Machine-learning estimates, not calculations

monoclinic hafnia [P21/c], defect pair of Fe in an interstitial position and an O interstitial / surrogate HSE06 (remark: shallow levels aren't counted) / acceptor ionization energy (-/0): 3.13 eV
zirconium dioxide [P21/c], Ge hopping between interstitial positions, monoclinic, +2 charge state / ML-r2SCAN / migration barrier: 2.94 eV